Machine-learning estimates, not calculations

We ran ML-estimated r2SCAN+rVV10 on P63/mmc Ta4AlC3(0001) on P63/mmc Dy(10-11) and found that its work of interfacial separation is 3.14 J/m2.
We ran ML-estimated r2SCAN+rVV10 on Fd-3m LiZn(100) on Fm-3m NaF(100) (remark: this method failed a lab check: work of separation) and found that its work of interfacial separation is 0.44 J/m2.
We ran ML-estimated r2SCAN+rVV10 on a film of cubic YbIn(100) on hexagonal CuScO2(11-20) (remark: this method failed a lab check: work of separation) and found that its work of interfacial separation is 1.34 J/m2.
When a film of cubic ScPt3(111) on orthorhombic NdBO3(011) is calculated with ML-estimated r2SCAN+rVV10 (remark: this method failed a lab check: work of separation), the work of interfacial separation is 1.51 J/m2.
When a film of cubic PtSn2(110) on trigonal HfSe2(0001) is calculated with ML-estimated r2SCAN+rVV10 (remark: this method failed a lab check: work of separation), the work of interfacial separation is 0.37 J/m2.
We ran ML-estimated r2SCAN+rVV10 on a film of hexagonal Ti2InN(10-10) on cubic GaN(110) (remark: this method failed a lab check: work of separation) and found that its work of interfacial separation is 1.82 J/m2.
We ran ML-estimated r2SCAN+rVV10 on a film of cubic Ta(100) on rhombohedral Th3N4(0001) (remark: this method failed a lab check: work of separation) and found that its work of interfacial separation is 3.07 J/m2.
We ran ML-estimated r2SCAN+rVV10 on Im-3m Li(100) on Immm RbO(011) (remark: this method failed a lab check: work of separation) and found that its work of interfacial separation is 0.44 J/m2.
We ran ML-estimated r2SCAN+rVV10 on a film of cubic LuN(100) on monoclinic Zn3Mo2O9(001) and found that its work of interfacial separation is 1.54 J/m2.
We ran ML-estimated r2SCAN+rVV10 on a film of orthorhombic ZrSi2(001) on cubic PdCu3(110) and found that its work of interfacial separation is 3.38 J/m2.
We ran ML-estimated r2SCAN+rVV10 on a film of cubic AuZn(110) on cubic Cu3Au(110) and found that its work of interfacial separation is 2.66 J/m2.
We ran ML-estimated r2SCAN+rVV10 on Hf(0001)/V-ended V2AlC(0001) (remark: this method has passed no lab check, and failed one on pairs that react) and found that its work of separation (WoS) is 4.46 J/m2.
We ran ML-estimated r2SCAN+rVV10 on a film of cubic SrF2(110) on cubic NaCl(110) and found that its work of interfacial separation is 0.67 J/m2.
When a film of cubic Si(111) on tetragonal FeF2(001) is calculated with ML-estimated r2SCAN+rVV10, the work of interfacial separation is 1.71 J/m2.
We ran ML-estimated r2SCAN+rVV10 on a film of rhombohedral PtCoO2(0001) on cubic Li(110) and found that its work of interfacial separation is 5.03 J/m2.
When a film of cubic Pd(111) on cubic Mg2Sn(110) is calculated with ML-estimated r2SCAN+rVV10 (remark: this method failed a lab check: work of separation), the work of interfacial separation is 2.96 J/m2.
When a film of tetragonal HgI2(001) on trigonal PtS2(0001) is calculated with ML-estimated r2SCAN+rVV10, the work of interfacial separation is 0.24 J/m2.
When a film of cubic Cs(110) on cubic ZnS(110) is calculated with ML-estimated r2SCAN+rVV10 (remark: this method failed a lab check: work of separation), the work of interfacial separation is 0.48 J/m2.
We ran ML-estimated r2SCAN+rVV10 on a film of monoclinic Pt5Se4(001) on cubic TiW(100) [bcc (100)] and found that its work of interfacial separation is 3.18 J/m2.
We ran ML-estimated r2SCAN+rVV10 on Pm-3m MgAu(110) on P63/mcm Sc5Si3(0001) and found that its work of interfacial separation is 2.13 J/m2.
We ran ML-estimated r2SCAN+rVV10 on a film of orthorhombic BaPd(010) on cubic LuNiSb(100) (remark: this method failed a lab check: work of separation) and found that its work of interfacial separation is 1.38 J/m2.
We ran ML-estimated r2SCAN+rVV10 on R-3m SrZrN2(10-14) on Fm-3m Rb2O(110) and found that its work of interfacial separation is 0.7 J/m2.
When a film of hexagonal ZrTe(10-10) on tetragonal Y2BiO2(103) is calculated with ML-estimated r2SCAN+rVV10, the work of interfacial separation is 0.71 J/m2.
When a film of orthorhombic AlGaN2(100) [wurtzite (11-20)] on hexagonal Zr2N2S(0001) is calculated with ML-estimated r2SCAN+rVV10, the work of interfacial separation is 1.97 J/m2.
When Imma BaAg2(011) on P4/mmm MnIr(112) is calculated with ML-estimated r2SCAN+rVV10, the work of interfacial separation is 2.16 J/m2.
We ran ML-estimated r2SCAN+rVV10 on a film of hexagonal WN(10-12) on orthorhombic Cr3C2(100) and found that its work of interfacial separation is 6.33 J/m2.
When a film of cubic ThGe(100) on tetragonal Cu2ZnGeSe4(001) is calculated with ML-estimated r2SCAN+rVV10 (remark: this method failed a lab check: work of separation), the work of interfacial separation is 1.16 J/m2.
We ran ML-estimated r2SCAN+rVV10 on a film of cubic Co2FeAl(110) on orthorhombic InGaN2(100) [wurtzite (11-20)] (remark: this method failed a lab check: work of separation) and found that its work of interfacial separation is 2.11 J/m2.
We ran ML-estimated r2SCAN+rVV10 on a film of cubic YB6(110) on cubic Cr(110) and found that its work of interfacial separation is 3.55 J/m2.
When a film of rhombohedral Sb(0001) on cubic AlSb(110) is calculated with ML-estimated r2SCAN+rVV10 (remark: this method failed a lab check: work of separation), the work of interfacial separation is 0.26 J/m2.
When a film of hexagonal Ti3SiC2(0001) on cubic InTe(100) is calculated with ML-estimated r2SCAN+rVV10, the work of interfacial separation is 2.95 J/m2.
When a film of cubic LuMg(111) on hexagonal Nb5N6(0001) is calculated with ML-estimated r2SCAN+rVV10, the work of interfacial separation is 3.98 J/m2.